Estimates for ideal, clean interfaces

We ran surrogate r²SCAN+rVV10 on P6_3/mmc Ru(0001) covered by I4/mmm Pa(101) and found that its work of separation (WoS) is 5.7 J/m².
When Pnnm CaCl2(110) covered by F-43m InP(110) is calculated with surrogate r²SCAN+rVV10, the work of separation (WoS) is 0.4 J/m².
We ran surrogate r²SCAN+rVV10 on Pn-3m Ag2O(100) covered by Fm-3m Au(111) (remark: this method failed a lab check: work of separation) and found that its work of separation (WoS) is 1.7 J/m².
When R-3m RbHoSe2(10-14) covered by Imm2 SrSi6N8(110) is calculated with surrogate r²SCAN+rVV10, the work of separation (WoS) is 0.9 J/m².